Surrogate-model predictions for materials that may not exist (not simulated directly)

ML-r2SCAN with HSE06's shift gives amorphous Ti91Pb9 oxide (remark: a learned potential made the glass; this method failed a lab check) a predicted Tauc gap energy E_T of 3.84 eV. ML-r2SCAN+rVV10 gives cubic Ir3Ge7 (110) on monoclinic ScNbO4 (110) (remark: this method failed a lab check) a work of separation W_sep of 0.96 J/m2. ML-r²SCAN predicts that BiNbO4 (bismuth niobium oxide) in Cc, #9 has an E_form of -2.27 eV/atom. ML-r2SCAN+U+rVV10 gives C8H16GaO12 in P-1, #2 an E_form of -0.91 eV/atom.